Rough figures, taken from calculations and perturbed at random.

For Cu in contact with SiGe(110), approximate r²SCAN with HSE06 band edges gives the p-type barrier height as about 0.46 eV.
The approximate r²SCAN with HSE06 band edges prediction for the p-type barrier height of NbB$_{2}$ in contact with GaN(10$\bar{1}$0) (remark: this method failed its lab check) is 2.69 eV.
At the approximate r²SCAN+rVV10 with HSE06 band edges level, the p-type barrier height for P6/mmm HfB2(10-11) on P4/nmm AgLaOS(001) (remark: this method failed a lab check: a barrier's change between two metals on one substrate) is about 1.0 eV.
We consider the TaC(100)/cubic HfO$_{2}$(111) contact (remark: this method failed a lab check: a barrier's change between two metals on one substrate), for which the approximate r²SCAN+rVV10 with HSE06 band edges p-type barrier height is about 4.0 eV.
The approximate r²SCAN with HSE06 band edges p-type barrier height for Tl in contact with AlGaN$_{2}$(000$\bar{1}$) (remark: this method failed its lab check) is about 1.01 eV.
Method: approximate r²SCAN+rVV10 with HSE06 band edges; property: p-type barrier height; structure: the Rh$_{2}$P(111)/Lu$_{2}$Si$_{2}$O$_{7}$(110) contact (remark: this method failed a lab check: a barrier's change between two metals on one substrate); value: about 3.81 eV.
The short answer is that the approximate r²SCAN with HSE06 band edges p-type barrier height for Rh$_{2}$Si in contact with diamond(001) (remark: this method failed its lab check) is about 1.0 eV.
We consider Pnma Nb2C(100) on Pnna BiTaO4(100) (remark: this method failed a lab check: a barrier's change between two metals on one substrate), for which the approximate r²SCAN+rVV10 with HSE06 band edges p-type barrier height is about 3.24 eV.
Within the approximate r²SCAN+rVV10 with HSE06 band edges approximation, the p-type barrier height for the NbSi$_{2}$(10$\bar{1}$1)/ZnSiN$_{2}$(010) contact (remark: this method failed a lab check: a barrier's change between two metals on one substrate) takes the value 1.97 eV.
At the approximate r²SCAN with hybrid band edges level, the valence band discontinuity (hole barrier) for a-Mg$_{0.5}$Si$_{0.5}$O$_{1.29}$N$_{0.14}$ on top of 4H-SiC (remark: a learned potential made the glass) is about 1.81 eV.
Evaluating the valence band discontinuity (hole barrier) for amorphous Si0.8Ga0.2O1.9 on monolayer WS2 (remark: a learned potential made the glass; this method failed its lab check) with approximate r²SCAN with hybrid band edges gives 4.56 eV.
For a system consisting of the Zr$_{5}$Al$_{3}$C(10$\bar{1}$0)/Pb$_{2}$O$_{3}$(10$\bar{1}$) contact (remark: this method failed a lab check: a barrier's change between two metals on one substrate), the approximate r²SCAN+rVV10 with HSE06 band edges p-type barrier height is 1.98 eV.
The table lists the approximate r²SCAN+rVV10 with HSE06 band edges p-type barrier height for P42/mnm RuO2(110) on R-3m Sb2Te3(0001) (remark: this method failed a lab check: a barrier's change between two metals on one substrate) as 0.35 eV.
